formula; space group; method; result
HfTi5C6; C2/m; ML-r2SCAN meta-GGA; intraband plasma frequency 3.79 eV
Ti2CoIr9; P4/mmm; ML-r2SCAN meta-GGA; intraband plasma frequency 4.34 eV
Ca2LaZn; P4mm; ML-r2SCAN meta-GGA; intraband plasma frequency 2.28 eV
Ti6NiFe; Pm-3; ML-r2SCAN meta-GGA; intraband plasma frequency 2.53 eV
ScPdAuIn; F-43m; ML-r2SCAN meta-GGA; intraband plasma frequency 5.86 eV
ZrMo2N4; Cmc2_1; ML-r2SCAN meta-GGA; intraband plasma frequency 0.86 eV
Ba3Ca3Mg5Sn6; C2/m; ML-r2SCAN meta-GGA; intraband plasma frequency 0.87 eV
FeNi4In8; I4/mmm; ML-r2SCAN meta-GGA; intraband plasma frequency 3.52 eV
Co3NiSn4Ge4; P4/nmm; ML-r2SCAN meta-GGA; intraband plasma frequency 3.99 eV
LaPd3Ge2; P3m1; ML-r2SCAN meta-GGA; intraband plasma frequency 4.28 eV
Ni2Sn10Pd3Pt4Rh6; Pmmm; ML-r2SCAN meta-GGA; intraband plasma frequency 3.72 eV
YbTe; P6_3/mmc; ML-r2SCAN meta-GGA; intraband plasma frequency 0.83 eV
CdTi3N2; P6_3/mmc; ML-r2SCAN meta-GGA; intraband plasma frequency 2.54 eV
Y3AuAl3; C2/m; ML-r2SCAN meta-GGA; intraband plasma frequency 2.39 eV
Sc3GaB18Ru6; F-43m; ML-r2SCAN meta-GGA; intraband plasma frequency 2.25 eV
RhIrPt2; P4mm; ML-r2SCAN meta-GGA; intraband plasma frequency 7.21 eV
Y8P3SeS4; R-3m; ML-r2SCAN+rVV10; intraband plasma frequency 4.46 eV
Ba4As2SbSe; P2/m; ML-r2SCAN+rVV10; intraband plasma frequency 1.78 eV
Sc4Al3Sn; Pmm2; ML-r2SCAN meta-GGA; intraband plasma frequency 3.21 eV
Sr2LiNb2As3; Pmc2_1; ML-r2SCAN+rVV10, from the Fermi surface; mean free-carrier plasma frequency ω_pl 1.72 eV
Sc3Au2Zn4; C2/m; ML-r2SCAN meta-GGA; intraband plasma frequency 4.37 eV
Ir2InAl; P4/mmm; ML-r2SCAN meta-GGA; intraband plasma frequency 5.79 eV
MnPd8Zn2; C2/m; ML-r2SCAN meta-GGA; intraband plasma frequency 3.50 eV
Pt2Sn; P6_3/mmc; ML-r2SCAN meta-GGA; intraband plasma frequency 5.83 eV